Surrogate-model predictions

At the ML-r2SCAN+rVV10 level, Fe3C(110) on top of TiB2(10-11) shows a work of separation per unit area of 4.19 J/m².

According to ML-r2SCAN+rVV10, P-31m Ta2N(10-10) on Pm-3m Sc3InN(111) has a work of separation per unit area of 3.6 J/m².

According to ML-r2SCAN+rVV10, YSe(100) on top of KO(111) (remark: this method failed a lab check: work of separation) has a work of separation per unit area of 0.28 J/m².

According to ML-r2SCAN+rVV10, AgAlSe2(101) on top of SrS(100) has a work of separation per unit area of 0.58 J/m².

At the ML-r2SCAN+rVV10 level, I41/a SrWO4(112) on Cmcm La3TaO7(110) shows a work of separation per unit area of 1.34 J/m².

At the ML-r2SCAN+rVV10 level, PdCu3(100) on top of TiGa3(001) shows a work of separation per unit area of 3.98 J/m².

According to ML-r2SCAN+rVV10, MoSe2(0001) on top of Ba3P2O8(0001) has a work of separation per unit area of 0.3 J/m².

At the ML-r2SCAN+rVV10 level, I4/m Zr5Te4(100) on I4/mmm TiAl3(001) shows a work of separation per unit area of 1.26 J/m².

According to ML-r2SCAN+rVV10, Fm-3m NbN(100) on Fm-3m KBr(100) (remark: this method failed a lab check: work of separation) has a work of separation per unit area of 0.38 J/m².

At the ML-r2SCAN+rVV10 level, ilmenite-type CaSnO3(0001) on top of La4Ti3O12(01-12) shows a work of separation per unit area of 2.02 J/m².

At the ML-r2SCAN+rVV10 level, P63/mmc Os(0001) on Pm-3m Ti3AlC(110) shows a work of separation per unit area of 5.1 J/m².

At the ML-r2SCAN+rVV10 level, P63/mmc Ru2B3(10-12) on Fm-3m AgBr(100) (remark: this method failed a lab check: work of separation) shows a work of separation per unit area of 1.49 J/m².